Estimates from a network trained on simulations for materials that may not exist (not calculations):

Calculations on Sr<sub>3</sub>GaN<sub>3</sub> (R3m, no. 160) with ML-HSE06 hybrid DFT yield a predicted VBM–CBM gap of 1.6 eV.
Calculations on CsNbTeO<sub>6</sub> (Ima2, no. 46) with ML-HSE06 hybrid DFT yield a predicted VBM–CBM gap of 4.1 eV.
With ML-GW (G0W0@r2SCAN), we obtain for CsNa2P11 (Fmm2) a predicted VBM–CBM gap of 3.0 eV.
Calculations on Sr<sub>4</sub>PdSeF<sub>2</sub> (P2/m, no. 10) with ML-HSE06 hybrid DFT yield a predicted VBM–CBM gap of 0.0 eV.
With ML-HSE06 hybrid DFT, we obtain for Zn<sub>9</sub>Se<sub>8</sub>Cl<sub>2</sub> (P-4m2, no. 115) a predicted VBM–CBM gap of 2.5 eV.
Calculations on Gd<sub>8</sub>Al<sub>7</sub>SiO<sub>24</sub> (P-1, no. 2) with ML-HSE06 hybrid DFT yield a predicted VBM–CBM gap of 0.7 eV.
With ML-HSE06 hybrid DFT, we obtain for Ag<sub>3</sub>Mg<sub>2</sub>NiF<sub>9</sub> (P-3m1, no. 164) a predicted VBM–CBM gap of 4.1 eV.
With ML-HSE06 hybrid DFT, we obtain for BiSc<sub>6</sub>S<sub>3</sub> (P2<sub>1</sub>/m, no. 11) a predicted VBM–CBM gap of 0.0 eV.
With ML-HSEsol, we obtain for Mg<sub>3</sub>Be<sub>8</sub>SnTe<sub>12</sub> (P1, no. 1) a predicted VBM–CBM gap of 1.2 eV.
With ML-HSE06 hybrid DFT, we obtain for AgAl<sub>5</sub>O<sub>9</sub> (P321, no. 150) a predicted VBM–CBM gap of 2.2 eV.
Calculations on Ca<sub>3</sub>Mg<sub>5</sub>Ag<sub>16</sub>Sn<sub>7</sub> (Pnma, no. 62) with ML-HSE06 hybrid DFT yield a predicted VBM–CBM gap of 0.0 eV.
With ML-DD-r2SCANH with spin-orbit coupling, we obtain for BaPd<sub>2</sub>O<sub>3</sub> (I4<sub>1</sub>/amd, no. 141) a predicted VBM–CBM gap of 3.0 eV.
Calculations on LaW8O24 (I4/mmm) with ML-HSE06 hybrid DFT yield a predicted VBM–CBM gap of 0.0 eV.
Calculations on ordered LaI<sub>0.5</sub>BrCl<sub>1.5</sub> (P-6, no. 174) with ML-QSGW yield a predicted VBM–CBM gap of 6.3 eV.
With ML-HSE06+D3, we obtain for Ac(OH)<sub>3</sub> (P6<sub>3</sub>/m, no. 176) a predicted VBM–CBM gap of 5.2 eV.
With ML-HSE06 hybrid DFT, we obtain for TiTaW4 (Cmmm) a predicted VBM–CBM gap of 0.0 eV.